* Ag$_{2}$InGaS$_{4}$ in I-4, As at the S position (As$_{S}$): ML-r²SCAN with HSE06 band edges (remark: further charges may be stable) E(0/−) - E$_{VBM}$ 1.20 eV
* CdZnS$_{2}$ in Pna2$_{1}$, N at the S position (N$_{S}$), Δμ at the growth limit of lowest defect ΔH$_{f}$: ML-r²SCAN with HSE06 band edges (remark: further charges may be stable) ΔH$_{f}$ (E$_{F}$ = E$_{VBM}$ + E$_{g}$/2) 2.45 eV
* (112)-oriented Mg$_{15}$SnGe$_{16}$As$_{8}$P$_{24}$ surface in P1: ML-r2SCAN surface formation energy 0.74 J/m^2
* Sr$_{3}$Sc$_{4}$Cr$_{2}$B$_{3}$O$_{18}$ in R3: ML-HSE06 estimated band gap 1.25 eV